Machine-learning estimates, not calculations

estimated HSE06 gives S on O's site next to interstitial Fe in monoclinic HfO2 [P21/c] an E_b (isolated defects minus complex) for S_O⁰ + Feᵢ¹⁺ ⇌ (S_O–Feᵢ)¹⁺ of 0.38 eV.
surrogate HSE06 predicts that chlorine replacing carbon next to gold replacing carbon in β-silicon carbide (remark: shallow levels aren't counted) has a (0/1−) thermodynamic transition level above the valence band edge of 2.21 eV.
ML-predicted HSE06 predicts that a nickel interstitial defect next to substitutional platinum in diamond cubic silicon (remark: shallow levels aren't counted) has a (1+/0) thermodynamic transition level above the valence band edge of 0.25 eV.